# Surrogate-model predictions

TlTaBr$_{6}$ [C2/c] by ML-r²SCAN+rVV10 => hole effective mass m$_{p}$* 2.06 m_e